We used a machine-learned model to estimate what the named method would give for every value below; these are not calculations or measurements. Some random noise has been added.

As for Ir(111) deposited over S at 0.56 monolayer coverage on ZnO(10-10) (wurtzite structure) (remark: this method failed a lab check: a work of adhesion's change between two substrates), the relaxed work of adhesion with estimated r2SCAN+rVV10 comes out at 0.5 J/m².
We report the estimated r2SCAN relaxed work of separation (cost per unit area of detaching the film, with the impurity on the more favourable face) for an interface holding an amount of B equivalent to 1/4 ML between Tl(0001) and FeSi-type CoSi(001) (remark: not checked against measurements) as 1.23 J/m².
The estimated r2SCAN prediction for the relaxed work of adhesion of the CuZn(110)/Ni2Si(210) (Co2Si structure) junction incorporating 8.9 atoms/nm² of N (remark: not checked against measurements) is about 1.9 J/m2.
Entry for La(111) on Al-ended 312 MAX-type Ti3AlC2(0001) with Cl at a coverage of 0.89 ML trapped beneath the film (remark: not checked against measurements): estimated r2SCAN relaxed interfacial work of separation = 0.6 J/m².
Question: For Al3Sc(111) on SiC(11-20) (4H structure) with 5.6 atoms/nm² of B where the two meet (remark: not checked against measurements), what is the interfacial work of separation in estimated r2SCAN? Answer: about 2.3 J/m2.
For the relaxed separation energy per unit area for the Ba(110)/N-ended antiperovskite-type Ti3AlN(001) interface after the addition of a sheet density of 5.9e14 Al atoms per cm² (remark: this method has passed no lab check, and failed one on pairs that react), the estimated r2SCAN+rVV10 value is 2.1 J/m².
Note on the Re(0001)/anti-anatase-type Mo2N(001) boundary decorated with 1.1e15 atoms/cm² of N (remark: this method has passed no lab check, and failed one on pairs that react): relaxed film-substrate work of separation with estimated r2SCAN+rVV10 is about 3.91 J/m2.
Q: What is the estimated r2SCAN work of separation (relaxed separated slabs minus the joined interface, per unit area, with the impurity on its preferred side) for the Ag(111)/TiO2(110) (rutile structure) boundary decorated with O at 5.2 atoms per nm² (remark: not checked against measurements)? A: about 1.4 J/m².
Modelling a film of Ta(110) on Ti5Si3(10-10) (Mn5Si3 structure) with 9.2e14 atoms/cm² of C at the interface (remark: not checked against measurements) with estimated r2SCAN, one finds that the work of separation (relaxed separated slabs minus the joined interface, per unit area, with the impurity on its preferred side) is 3.5 J/m2.
In the estimated r2SCAN+rVV10 description of an interface holding 6.7e14 Cl atoms per square centimetre between Cr(110) and Ta-ended tungsten carbide-type TaN(0001) (remark: this method has passed no lab check, and failed one on pairs that react), the relaxed interfacial work of separation is about 0.5 J/m².
For reference, the estimated r2SCAN+rVV10 work of separation (relaxed separated slabs minus the joined interface, per unit area, with the impurity on its preferred side) for NiAl(110) deposited over C impurities at 1.0e15 cm⁻² on N-ended TaN(11-21) (ε-TaN structure) (remark: this method has passed no lab check, and failed one on pairs that react) is 2.5 J/m2.
[estimated r2SCAN+rVV10] The relaxed film-substrate work of separation for the Cr(110)-on-Y2O3(110) (bixbyite structure) interface carrying 6.3e14 atoms/cm² of H (remark: this method failed a lab check: a work of adhesion's change between two substrates) is about 1.0 J/m2.
With estimated r2SCAN+rVV10, the separation energy per unit area (after relaxation, impurity kept on the side that minimizes the energy) for the Pd(111)-on-HfO2(111) (baddeleyite structure) interface carrying N at a coverage of 0.40 ML (remark: this method failed a lab check: a work of adhesion's change between two substrates) is about 1.0 J/m².
With the estimated r2SCAN+rVV10 functional, the relaxed separation work for the Al(111)/ε-TaN-type TaN(11-20) boundary decorated with N at an areal density of 6.1 nm^-2 (remark: this method has passed no lab check, and failed one on pairs that react) works out to about 2.0 J/m².
